Estimates, from a fitted model

For each compound: ML-estimated unit-cell parameter a [nm]; ML-estimated volume per atom [Å³]; ML-estimated thermal conductivity [W/m·K]
GdZn0.97Ga0.03 [Pm-3m] is 0.3780, 23.4, 12.7
ScAs0.7P0.3 [Fm-3m] is 0.5212, 19.95, 13.5
K2.3Cs0.7SiF7 [P4/mbm] is 0.859, 16.23, 0.91
ScMnAl [P-62m] is 0.646, 17.21, 7.7
Ag1 Nb2 Nd1 O7 [I41/acd] is 0.837, 13.54, 1.14
Cs1 H6 K2 Sc1 [Fm-3m] is 0.738, 18.29, 2.10
Nb0.279Mo0.7174W0.0146Co1.989 [Fd-3m] is 0.652, 12.34, 16.3
Ta0.95Nb0.05 [Im-3m] is 0.3993, 17.99, 54